Approximate values from a learned model for materials that may not exist (not calculations).

Pm-3m TbZn(100) on P63/mmc NiAs(10-10) by ML-r2SCAN+rVV10 => work function of the film minus that of the substrate -1.8 eV
CoAl (110) on top of NbP (101) by ML-r2SCAN+rVV10 => work function of the film minus that of the substrate 0.4 eV
Pt (100) on top of ZrSi<sub>2</sub> (010), lattice match 2 by ML-r2SCAN+rVV10 => work function of the film minus that of the substrate 1.4 eV
V<sub>3</sub>B<sub>4</sub> (110) on top of Ru (0001) by ML-r2SCAN+rVV10 => work function of the film minus that of the substrate -0.2 eV
Hf<sub>2</sub>Si (101) on top of bcc W (100) by ML-r2SCAN+rVV10 => work function of the film minus that of the substrate -0.9 eV
Ru<sub>5</sub>Si<sub>3</sub> (010) on top of Cu (100), lattice match 3 by ML-r2SCAN+rVV10 => work function of the film minus that of the substrate 0.1 eV
ThGe (100) on top of ScRh<sub>3</sub> (111) by ML-r2SCAN+rVV10 => work function of the film minus that of the substrate -0.6 eV
Ta<sub>2</sub>B (101) on top of LaPd<sub>3</sub> (100), lattice match 4 by ML-r2SCAN+rVV10 => work function of the film minus that of the substrate -1.1 eV
ZrGe (001) on top of RuB<sub>2</sub> (001) by ML-r2SCAN+rVV10 => work function of the film minus that of the substrate 0.1 eV
Pt (111) on top of LiTl (110) by ML-r2SCAN+rVV10 => work function of the film minus that of the substrate 2.2 eV
WP<sub>2</sub> (010) on top of Na (110) by ML-r2SCAN+rVV10 => work function of the film minus that of the substrate 2.1 eV
LaMg<sub>2</sub> (110) on top of Ni<sub>3</sub>Sn<sub>4</sub> (100) by ML-r2SCAN+rVV10 => work function of the film minus that of the substrate -1.1 eV
V<sub>3</sub>B<sub>4</sub> (001) on top of Mg (0001) by ML-r2SCAN+rVV10 => work function of the film minus that of the substrate 0.3 eV
Gd<sub>2</sub>BiO<sub>2</sub> (101) on top of CrB<sub>4</sub> (101) by ML-r2SCAN+rVV10 => work function of the film minus that of the substrate -2.0 eV
Pnma MoGe2(101) on P-6m2 WC(10-10) by ML-r2SCAN+rVV10 => work function of the film minus that of the substrate -0.8 eV
bcc W (110) on top of Ru<sub>2</sub>B<sub>3</sub> (10-12), lattice match 4 by ML-r2SCAN+rVV10 => work function of the film minus that of the substrate -0.1 eV